Surrogate-model predictions for possibly hypothetical materials (not first-principles results).

yttrium monosilicide contact on AlGaN2(000-1) / ML-r2SCAN / interface energy E_int: 0.53 J/m2
TlSr2PrCu2O7 (C2) / ML-r2SCAN (remark: 4f levels left out) / predicted electronic band gap: 0.55 eV
amorphous Ga18Si31Te24Se27 / ML-r2SCAN with HSE06's shift (remark: a learned potential made the glass; this method failed a lab check) / predicted Tauc gap energy ET: 1.45 eV
La2SbTe3 (No. 129), neutral vacancy on the Sb sublattice (V_Sb), Sb-rich / ML-r2SCAN+rVV10 / ΔEf: 0.57 eV
titanium trialuminide (112)/magnesium tantalate (100) contact / ML-r2SCAN+rVV10 with HSE06 band edges (remark: this method failed a lab check) / barrier height ΦBn: 0.56 eV
double-layer ZrTeS4 / ML-r2SCAN+rVV10 (remark: this method failed a lab check) / ideal work of separation: 0.254 J/m2
amorphous Al0.53La0.29Mg0.18O1.267N0.095 / ML-r2SCAN+rVV10 (remark: a learned potential made the glass) / ΔE_form: -3.18 eV/atom
ruthenium aluminide (110) deposited on zinc blende-type boron arsenide (110) / ML-r2SCAN+rVV10 with HSE06 band edges / barrier height ΦBn: 1.45 eV
amorphous 26.9Nb2O5·52.4HfO2·11La2O3·9.7TiO2 / ML-r2SCAN (remark: a learned potential made the glass) / static dielectric constant: 21.6
Cs3Re3Se4I4 (No. 225) / ML-r2SCAN+rVV10 (remark: without LO-TO splitting) / highest phonon wavenumber at q = 0 (without LO–TO splitting): 290 cm⁻¹
MgS (magnesium sulphide) (No. 216), Mg vacancy (V_Mg) diffusion, ion charge: 2, path: the easiest / ML-r2SCAN on a learned potential's paths / migration energy barrier: 0.84 eV
zinc palladium fluoride ZnPdF6 (No. 148), O-on-F substitution (O_F), growth conditions giving the lowest defect formation energy / ML-r2SCAN with HSE06 band edges (remark: further charges may be stable) / E_form (EF at midgap): 2.36 eV
Be2TeSe (P-4m2) / ML-r2SCAN+rVV10 / formation enthalpy: -0.65 eV/atom
amorphous Al76Si16Sc8 oxide / ML-r2SCAN (remark: a learned potential made the glass) / energy of formation per atom: -3.14 eV/atom
K2Zn3Ge4Sb6As2 (100) (No. 8) / ML-r2SCAN / F adsorption energy (r2SCAN): -1.13 eV
amorphous 70.1SiO2·22.1B2O3·7.8Al2O3 / ML-r2SCAN with HSE06's shift (remark: a learned potential made the glass; this method failed a lab check) / predicted Tauc gap energy ET: 7.67 eV
Ba2Pd2In3 (C2/m) / ML-r2SCAN / free-carrier plasma frequency: 3.53 eV
amorphous 51.9Al2O3·33.3La2O3·14.8HfO2 / ML-r2SCAN+rVV10 (remark: a learned potential made the glass) / mass per unit volume: 5.05 g/cc
CaCd2Te3 (Imm2) / ML-r2SCAN+rVV10 / r2SCAN-BTE orientationally averaged lattice thermal conductivity at 300 K in the isotopically pure limit: 1.40 W m-1 K-1
LiAl2VN4 (P1) / ML-DD-RSH-CAM with spin-orbit coupling / predicted electronic band gap: 3.96 eV
MgEr contact on silicon(111) / ML-r2SCAN / interface energy E_int: -0.52 J/m2
Fe46Co40Ti14 glass / ML-r2SCAN (remark: a learned potential made the glass; the modulus is about 15% above a fully relaxed glass's) / Young modulus: 149 GPa
Mg7Sc2GaReOs3 (No. 187) / ML-r2SCAN / formation enthalpy: -0.06 eV/atom
Y3SbO7 (No. 21) / ML-HSE06 / optical dielectric constant: 3.67
amorphous Ta10Si33Sb18Te39 / ML-r2SCAN+rVV10 (remark: a learned potential made the glass) / Young modulus: 32.6 GPa
fcc zinc metal, dilute Mn dopant / ML-r2SCAN / E_sol relative to the pure solute element: -0.03 eV
FePt3 contact on cadmium telluride (110) / ML-r2SCAN with HSE06 band edges (remark: this method failed a lab check) / barrier height ΦBn: 0.18 eV
ZnxCd1−xTe (x = 0.0625)–InxAl1−xSb (x = 0.8125) heterointerface, (110) orientation, at the in-plane lattice constant of CdS0.375Te0.625 / ML-HSE06+SOC (remark: this method failed a lab check) / Ev(first layer) - Ev(second layer): -0.68 eV
Ba4Ta2MnVO12 (No. 139) / ML-HSE06 / optical dielectric constant: 4.77
amorphous In6Sb30Te64 / ML-r2SCAN (remark: a learned potential made the glass) / static dielectric constant: 41.7
copper dialuminide (211)/RbTbSe2(0001) / ML-r2SCAN+rVV10 (remark: this method failed a lab check) / work of separation W_sep: 0.31 J/m2
gallium copper selenide GaCuSe (No. 194) / ML-r2SCAN / bulk modulus B0: 54 GPa